Cs2Ba2USe6 (C2/m) / ML-r2SCAN+rVV10 and r2SCAN / Frohlich coupling strength for holes 3.9
Ca1 In2 P4 Sr2 (C2/m) / ML-r2SCAN+rVV10 and r2SCAN / Frohlich coupling strength for holes 1.14
K1 O8 Se2 Y1 (C2) / ML-r2SCAN meta-GGA / Frohlich coupling strength for holes 10.0
AlW2CO8 (C2/m) / ML-r2SCAN meta-GGA / Frohlich coupling strength for holes 3.3
Li2AsNbO6 (R3) / ML-r2SCAN meta-GGA / Frohlich coupling strength for holes 4.8
Ga4Zr3O12 (P-1) / ML-r2SCAN meta-GGA / Frohlich coupling strength for holes 6.5
B2 Ba1 Te4 (Cccm) / ML-r2SCAN+rVV10 and r2SCAN / Frohlich coupling strength for holes 0.68
La1 N6 Nb1 Ta2 (P21/c) / ML-r2SCAN meta-GGA / Frohlich coupling strength for holes 1.11
Ca2 Cu1 O24 P6 Ra6 (Cc) / ML-r2SCAN meta-GGA / Frohlich coupling strength for holes 14.0
Au1 K2 O2 Tl1 (Pnma) / ML-r2SCAN meta-GGA / Frohlich coupling strength for holes 5.5
P2 Se1 Te2 Y4 (C2/m) / ML-r2SCAN meta-GGA / Frohlich coupling strength for holes 0.84
Ba1 Ce1 Ge2 Li2 O8 (Cm) / ML-r2SCAN meta-GGA / Frohlich coupling strength for holes 6.7
ordered CaTe0.75S0.25 (P4/mmm) / ML-r2SCAN+rVV10 and r2SCAN / Frohlich coupling strength for holes 1.38
Sc2SiO5 (Pnnm) / ML-r2SCAN meta-GGA / Frohlich coupling strength for holes 4.7
B4 F14 Ni1 Sr2 Te4 (P-1) / ML-r2SCAN+rVV10 and r2SCAN / Frohlich coupling strength for holes 4.3
Sr2Sc4Al2S11 (C2/m) / ML-r2SCAN+rVV10 and r2SCAN / Frohlich coupling strength for holes 2.10
Au1 C6 Hg2 O15 P1 Rb2 (R3) / ML-r2SCAN meta-GGA / Frohlich coupling strength for holes 13.3
TlErTe2 (R-3m) / ML-r2SCAN+rVV10 and r2SCAN / Frohlich coupling strength for holes 0.82
AuSiP (R3m) / ML-r2SCAN meta-GGA / Frohlich coupling strength for holes 0.056
Ca2SeS (Pmmn) / ML-r2SCAN meta-GGA / Frohlich coupling strength for holes 1.81
F3 La1 (P-3c1) / ML-r2SCAN meta-GGA / Frohlich coupling strength for holes 9.1
La3 Mg1 O10 Y3 (P21/c) / ML-r2SCAN meta-GGA / Frohlich coupling strength for holes 4.4
Ca3 Cl2 Ge1 (P31c) / ML-r2SCAN meta-GGA / Frohlich coupling strength for holes 2.46
Rb1 Sc1 Te2 (P63/mmc) / ML-r2SCAN+rVV10 and r2SCAN / Frohlich coupling strength for holes 1.22